## WNa₂Cl₆ in C2/m
ML-r2SCAN+U+rVV10 results
electron effective mass m*: 5.9 m_e

## SnTiFr₄Se₄O₄ in Pbcn
ML-r2SCAN+rVV10 results
electron effective mass m*: 1.60 m_e

## VZnBi₂O₆ in Cm
ML-r2SCAN+U results
electron effective mass m*: 1.40 m_e

## Sr₂Rb₃SbO₆ in C2/m
ML-r2SCAN results
electron effective mass m*: 0.42 m_e

## C₁₀H₉Cl₂B₃Zn in P1̄
ML-r2SCAN+rVV10 results
electron effective mass m*: 3.5 m_e

## K2InI3 in Immm
ML-r2SCAN+rVV10 results
electron effective mass m*: 0.50 m_e

## Cs2WOCl5 in I4mm
ML-r2SCAN+U results
electron effective mass m*: 6.4 m_e

## Be₂HgTe₂O in Cmc2₁
ML-r2SCAN+rVV10 results
electron effective mass m*: 0.32 m_e

## BaCoTaO5 in C2/c
ML-r2SCAN+U results
electron effective mass m*: 13.7 m_e

## AcNa₁₅Br₆O₆ in P1̄
ML-r2SCAN results
electron effective mass m*: 0.39 m_e

## ordered Cs₂Mg₀.₂₅Cd₀.₇₅MnF₆ in P2₁2₁2₁
ML-r2SCAN+U results
electron effective mass m*: 0.53 m_e

## C₁₂H₁₂LiO₁₂Tb in C222₁
ML-r2SCAN+rVV10 results
electron effective mass m*: 3.3 m_e

## Nb₄Ti₆O₅F₁₅ in C2/m
ML-r2SCAN+U results
electron effective mass m*: 8.6 m_e

## C₁₆H₁₂FeN₈ in C2/c
ML-r2SCAN+rVV10 results
electron effective mass m*: 6.9 m_e

## CsK₂MnP₂O₈ in C2/m
ML-r2SCAN+U results
electron effective mass m*: 7.5 m_e

## YLiRb₂Cl₆ in Fm3̄m
ML-r2SCAN+rVV10 results
electron effective mass m*: 1.86 m_e